Estimates, from a fitted model

For each compound: ML-estimated band gap [electronvolts]; ML-estimated bulk modulus [GPa]
InMgAuO<sub>3</sub>: 2.3, 142
SrTa2F12: 7.6, 27.2
Zn<sub>1.92</sub>Mg<sub>0.08</sub>O: 2.0, 98
AsPPd<sub>0.9</sub>Ni<sub>0.1</sub>: 0.48, 126
LaCa<sub>3</sub>Sb<sub>3</sub>: 0.49, 46.3
AlTe<sub>3</sub>Cu<sub>2</sub>: 1.2, 52
BiCo<sub>3</sub>Fe<sub>4</sub>Nd<sub>2</sub>O<sub>13</sub>: 1.7, 152
Cu0.476Ni0.204Ag0.3ScTe2: 0.40, 51
CsPbI<sub>0.4</sub>Br<sub>2.6</sub>: 2.3, 14.5
AgPPbSe3: 1.7, 34.2
La<sub>0.67</sub>Eu<sub>0.33</sub>PO<sub>4</sub>: 4.1, 121
Cu<sub>2</sub>Zn<sub>0.3</sub>Pb<sub>0.7</sub>GeS<sub>4</sub>: 1.8, 65
ScCo0.01V0.99O4: 3.4, 174
monoclinic CoC<sub>2</sub>S<sub>1.7</sub>N<sub>2</sub>O<sub>0.3</sub> [#12]: 3.1, 19.9
rhombohedral CuC<sub>0.99</sub>O<sub>0.99</sub>N<sub>0.98</sub>Br<sub>0.02</sub> [#160]: 4.1, 20.5
P<sub>2</sub>H<sub>15</sub>N<sub>6</sub>Br<sub>7</sub>: 4.2, 12.0
Sr3As2 [Ia-3]: 1.1, 38.5
NiSe<sub>1.89</sub>Te<sub>0.11</sub>: 0.35, 76
Rb2HfBr6: 4.0, 13.5
Pr<sub>0.08</sub>Er<sub>0.92</sub>AuS<sub>2</sub>: 2.4, 61
CuScZr<sub>2</sub>Se<sub>6</sub>: 0.74, 55
tetragonal CuYTeO [#129]: 2.2, 79
Cd<sub>0.09</sub>Hg<sub>0.91</sub>Te: 0.16, 43.6
Ta<sub>2</sub>CdSr<sub>3</sub>O<sub>9</sub>: 4.3, 140
monoclinic Sn<sub>3</sub>FeK<sub>2</sub>Se<sub>8</sub> [#4]: 1.5, 19.7
Ca2CdMoO6: 2.8, 131
SnMgNd<sub>2</sub>O<sub>6</sub>: 4.8, 154
CuIn<sub>0.92</sub>Al<sub>0.08</sub>Se<sub>2</sub>: 1.1, 57
In<sub>3</sub>LaSe<sub>6</sub>: 1.1, 49.6
Ag<sub>6</sub>Cr<sub>2</sub>Rb<sub>2</sub>Se<sub>7</sub>: 1.0, 32.0
NaSiAsO<sub>4</sub>: 5.0, 43.7
Cd<sub>3</sub>As<sub>1.3</sub>P<sub>0.7</sub>: 0.19, 58